# ML estimates for known or invented materials (not calculations)

According to ML-r2SCAN+rVV10, the (010) surface of Sr3In8Sn3 (space group Cm) has a surface energy of 0.6 J/m2. According to ML-DFT (r2SCAN), the (110) surface of MgPd14Al (space group P4/mmm) has a surface energy of 1.7 J/m2.